Calculated results with some random noise added

| Crystal | Space group | System | Theory | Remark | Result |
|---|---|---|---|---|---|
| 2H-tungsten diselenide | - | substitutional molybdenum on the tungsten site next to a tungsten vacancy (MoW–VW) | approximate HSE | - | binding energy (positive if they attract) (between neutral defects) -0.5 eV |
| wurtzite GaN | P63mc | Li on Ga's site next to Zn on Ga's site | approximate HSE | the host may rearrange around Li_Ga–Zn_Ga(0) | binding energy (positive if they attract) (between neutral defects) 0.92 eV |
| rutile germania | P4_2/mnm, no. 136 | substitutional fluorine on the oxygen site next to substitutional fluorine on the oxygen site (FO–FO) | approximate HSE | - | binding energy (positive if they attract) (Fermi level at the valence band's top) -0.06 eV |
| diamond cubic silicon | Fd-3m, no. 227 | substitutional boron atom next to a substitutional phosphorus atom (BSi–PSi) | approximate HSE | - | binding energy (positive if they attract) (B_Si(-1) + P_Si(+1) → B_Si–P_Si(0)) 0.29 eV |
| 2H-molybdenum disulphide | - | substitutional selenium on the sulfur site next to substitutional tungsten on the molybdenum site (SeS–WMo) | approximate HSE | - | binding energy (positive if they attract) (between neutral defects) -0.21 eV |
| polar orthorhombic hafnia | Pca2_1, no. 29 | oxygen vacancy next to the hydrogen interstitial (V_O–H_i) | approximate HSE | the atom fills the vacancy | binding energy (positive if they attract) (between neutral defects) 3.4 eV |
| α-aluminum oxide | R-3c, no. 167 | substitutional calcium on the aluminum site next to an oxygen vacancy (CaAl–VO) | approximate HSE | - | binding energy (positive if they attract) (Ca_Al(-1) + v_O(0) → Ca_Al–v_O(-1)) 0.82 eV |
| wurtzite aluminum nitride | - | substitutional magnesium on the aluminum site next to the hydrogen interstitial (Mg_Al–H_i) | approximate HSE | - | binding energy (positive if they attract) (Mg_Al(0) + H_i(+1) → Mg_Al–H_i(+1)) 0.88 eV |
| beta-gallium(III) oxide | C2/m, no. 12 | substitutional silicon on the gallium site next to a gallium vacancy (SiGa–VGa) | approximate HSE | Si_Ga–v_Ga can rearrange into a lower defect; v_Ga can rearrange into a lower defect | binding energy (positive if they attract) (between neutral defects) 2.99 eV |
| BN | F-43m | Mg on B's site next to Si on B's site | approximate HSE | - | binding energy (positive if they attract) (Mg_B(0) + Si_B(+1) → Mg_B–Si_B(+1)) 0.42 eV |
| monoclinic ordered Hf0.5Zr0.5O2 | Pc, no. 7 | substitutional fluorine on the oxygen site next to substitutional nitrogen on the oxygen site (FO–NO), long-range-ordered alloy | approximate HSE | - | binding energy (positive if they attract) (F_O(+1) + N_O(+3) → F_O–N_O(+4)) -0.3 eV |
| rhombohedral perovskite LAO | - | substitutional hafnium on the aluminum site next to substitutional silicon on the aluminum site (HfAl–SiAl) | approximate HSE | - | binding energy (positive if they attract) (between neutral defects) 0.05 eV |
| cassiterite (stannic oxide) | - | substitutional tantalum on the tin site next to substitutional zinc on the tin site (TaSn–ZnSn) | approximate HSE | - | binding energy (positive if they attract) (Fermi level at mid-gap) 1.11 eV |
| periclase (magnesia) | - | substitutional nitrogen on the oxygen site next to a magnesium vacancy (NO–VMg) | approximate HSE | N_O–v_Mg can rearrange into a lower defect | binding energy (positive if they attract) (Fermi level at mid-gap) -0.19 eV |
| cubic C (carbon) | Fd-3m, no. 227 | substitutional phosphorus atom next to the hydrogen interstitial (P_C–H_i) | approximate HSE | - | binding energy (positive if they attract) (P_C(+1) + H_i(-1) → P_C–H_i(0)) 2.36 eV |
| low quartz (silicon dioxide) | - | substitutional boron on the silicon site next to substitutional carbon on the silicon site (BSi–CSi) | approximate HSE | - | binding energy (positive if they attract) (B_Si(-1) + C_Si(0) → B_Si–C_Si(-1)) 0 eV |